ML-r2SCAN with HSE06 band edges gives a VRh$_3$/O-terminated diamond(111) Schottky junction (remark: this method failed a lab check) an electron barrier of 3.57 eV.

ML-r2SCAN meta-GGA predicts that NbAcO$_4$ (space group I4$_1$/amd) (calculated at 300 K) has an isotopically pure lattice thermal conductivity of 6.7 W/(m K).

ML-r2SCANh gives ordered Ca$_6$Sn$_{0.75}$Ge$_{0.25}$O$_8$ (space group Pm-3m) an estimated band gap of 4.25 eV.

ML-r2SCAN meta-GGA gives the RbNaO(101) surface (space group Pnma) (from the bulk band edges) an ionization potential of 2.13 eV.